# Neural-network predictions for real and hypothetical materials (not first-principles results)

crystal	theory	remark	electron tunneling barrier [eV]
a-Ge0.9P0.1O1.95 deposited on WSe2 monolayer	ML-r2SCAN with hybrid band edges	a learned potential made the glass; this method failed a lab check	0.00
amorphous Tm0.5La0.5O0.6N0.6 on GaN	ML-r2SCAN with hybrid band edges	a learned potential made the glass; this method failed a lab check; 4f levels left out	0.45
a-Sn0.7Nb0.3O2.15 deposited on GaN	ML-r2SCAN with hybrid band edges	a learned potential made the glass; this method failed a lab check	-0.26
a-Si2La2O7 deposited on GaN	ML-r2SCAN with hybrid band edges	a learned potential made the glass; this method failed a lab check	2.82
a-Cu0.9Zr0.1O1.1 deposited on 4H-SiC	ML-r2SCAN with hybrid band edges	a learned potential made the glass; this method failed a lab check	-0.50
amorphous ScTaO4 on monolayer MoSe2	ML-r2SCAN with hybrid band edges	a learned potential made the glass; this method failed a lab check	1.35
a-La0.8Si0.2O1.16N0.29 deposited on 4H-SiC	ML-r2SCAN with hybrid band edges	a learned potential made the glass; this method failed a lab check	0.52
a-Mg0.6Hf0.4O1.4 deposited on 4H-SiC	ML-r2SCAN with hybrid band edges	a learned potential made the glass; this method failed a lab check	0.53